* ruthenium aluminide (110) contact to ML zirconium disulfide: ML-r2SCAN+rVV10 unrelaxed interfacial cleavage energy 1.99 J m-2
* AuIn2 (111) contact to ML MoSi2N4: ML-r2SCAN+rVV10 unrelaxed interfacial cleavage energy 0.29 J m-2